Estimates, from a fitted model

OK so VH8N2Cl5 has an ML-estimated average volume per atom of 13.5 Å³.
Per our discussion, Co3.15Ni17.85B20Pb has an ML-estimated atomic volume of 8.68 Å³ per atom.
We take the ML-estimated atomic volume of SrTmAgSe3 to be 24.6 Å³.
The ML-estimated atomic volume of CsB(CAl)4 (room temperature) is 15.58 Å³/atom.
Caption: Cs2TaGe2O9 unit cell. ML-estimated volume per atom: 17.82 Å³.
The ML-estimated volume per atom of Yb2W4O11 (room temperature) is 12.78 Å³ per atom.
The ML-estimated volume per atom of P63/mmc Ba6Na2Mn2Sb2S17 equals 26 Å³.
Update: Sr2Te3O9 ML-estimated average atomic volume is 15.37 Å³.